Rough figures, taken from calculations and perturbed at random

Within approximate DFT-HSE06, Al on Hf's site next to F on O's site in monoclinic HfO2 in P21/c is found to have a transition level ε(+1/0) measured from the VBM of 0.4 eV.